amorphous P$_2$O$_5$-doped ZrO$_2$ (18.3 mol% P$_2$O$_5$); ML-r2SCAN+rVV10 (remark: a learned potential made the glass); density: 4.43 g/cm³
Fe$_{55}$B$_{27}$Co$_{18}$ metallic glass; ML-r²SCAN (remark: a learned potential made the glass); density: 7.44 g/cm³
a-HfO$_2$-SiO$_2$-Al$_2$O$_3$ (41.9 mol% SiO$_2$ and 4.7 mol% Al$_2$O$_3$, balance HfO$_2$); ML-r2SCAN+rVV10 (remark: a learned potential made the glass); density: 5.92 g/cm³
a-Fe$_{47}$Ni$_{23}$Te$_{20}$B$_{10}$; ML-r²SCAN (remark: a learned potential made the glass); density: 7.44 g/cm³